crystal; space group; system; method; remark; electron affinity [eV]
monoclinic Ba9La2Se12; C2/m; (10-1) face, from the bulk band edges; ML-r2SCAN+rVV10; -; 2.41
orthorhombic As2MnS4; Cmc21; (100) face, from the bulk band edges; ML-r2SCAN; -; 4.22
cubic K3SbSe3; P213; (210) face, from the bulk band edges; ML-HSE06; -; 1.61
orthorhombic CaLu2Se4; Pnma; (101) face, from the bulk band edges; ML-r2SCAN; -; 4.24
triclinic Mg2TiMn2NiO8; P-1; (101) face, from the bulk band edges; ML-HSE06; -; 3.30
trigonal SrCa2Te3; P-3m1; (21-32) face, from the bulk band edges; ML-r2SCAN+rVV10; -; 2.75
triclinic C17H23NO4; P1; (-131) face, from the bulk band edges; ML-HSE06; -; 1.30
orthorhombic HoAuS2; Pnma; (101) face, from the bulk band edges; ML-HSE06; 4f levels left out; 3.35
Sr2WO4; C2/c; (112) surface, from the bulk band edges; ML-HSE06; -; 1.64
tetragonal MgF2; P42/mnm; (211) face, from the bulk band edges; ML-HSE06; -; 1.48
tetragonal MgCuAl2S4; I-4; (123) face, from the bulk band edges; ML-HSE06; -; 3.29
AgTiTeS; I212121; (011) surface, from the bulk band edges; ML-HSE06; -; 4.11
triclinic NaCa5P3O12F2; P-1; (001) face, from the bulk band edges; ML-r2SCAN; -; 0.10
hexagonal Na2Ag3SbS3; P63/mmc; (10-11) face, from the bulk band edges; ML-HSE06; -; 3.19
hexagonal Sb2Ge3O9; P63/m; (0001) face, from the bulk band edges; ML-HSE06; -; 1.32
monoclinic PbSeO4; C2/c; (11-1) face, from the bulk band edges; ML-HSE06; -; 2.97